Estimates, from a fitted model

ML-estimated room-temperature thermal conductivity [W/(m K)]:
AgBi0.91In0.09SeO, 0.52
RuBe2, 44.7
Y3Nd7O15, 4.29
Ca8Sn3Ge, 0.96
CuMnS3, 2.86
SnPt2Se3, 10.0
Ca0.8Sr0.2F2, 4.26
AlSbSe3, 0.98
SnCd3Zn8Se4S9, 2.30
Ba4Si9O22, 2.33
BiZnO, 8.3
CdKAs, 2.52
Tb3Sb7S10O21, 1.67
Mg2Si0.51Ge0.49, 4.09
Ga2Ge2O7, 7.9
AgAlCl4, 0.472
alpha-RbYW2O8, 2.90
In2O2.82F0.18, 6.4
Hf2I7Sm2, 0.72
GaP0.08As0.92, 15.1
CoCa14Bi11, 0.76
Er4Eu2La6O17, 2.06
Sn1.03Te0.85Se0.15, 1.39
AlGa3(InO3)4, 7.8
YbI3O9, 1.72
Zn0.13Mg0.87Se, 2.15
Nb4SiO4, 12.9
InSbSO, 14.2
Zr5Ge2P2, 6.2
AlS, 11.6
Hf0.39Ti0.61GaSb, 14.4
Al2TiS4, 2.43